# Values estimated by a neural network (not calculations)

According to ML-HSE06, boron-site aluminum in Sr3(BO3)2 [No. 167] (remark: further charges may be stable) has a transition level ε(−/0) measured from the VBM of 5.12 eV. At the ML-HSE06 level, silver-site gadolinium in Y5AgSe8 [No. 12] (remark: further charges may be stable; 4f levels left out) shows a transition level ε(−/0) measured from the VBM of 2.16 eV. At the ML-r2SCAN with HSE06 band edges level, S on N's site in Si2(CN2)N2 [Aea2] (remark: further charges may be stable) shows a transition level ε(−/0) measured from the VBM of 3.69 eV. At the ML-HSE06 level, a strontium-site vacancy in RaSr3O4 [No. 65] (remark: further charges may be stable) shows a transition level ε(−/0) measured from the VBM of 0.43 eV. At the ML-r2SCAN+rVV10 with HSE06 band edges level, La vacancy in La3Tl3Te6P56S10 [Cc] (remark: further charges may be stable) shows a transition level ε(−/0) measured from the VBM of 0.42 eV. According to ML-r2SCAN with HSE06 band edges, nitrogen-site molybdenum in sinoite (Si2ON2) (remark: further charges may be stable) has a transition level ε(−/0) measured from the VBM of 4.51 eV. At the ML-HSE06 level, Al on Ge's site in CuGeAsS [R3m] (remark: further charges may be stable) shows a transition level ε(−/0) measured from the VBM of 0.05 eV. At the ML-r2SCAN with HSE06 band edges level, sulfur-site nitrogen in Zn3Cd4HgSe2S6 [No. 41] (remark: further charges may be stable) shows a transition level ε(−/0) measured from the VBM of 0.31 eV.